Machine-learning estimates, not calculations

R-3m Bi(0001) on I4/m Ga2Te5(101) was studied in surrogate r2SCAN+rVV10 (remark: this method failed a lab check: work of separation), where its ideal work of separation equals 0.3 J m-2.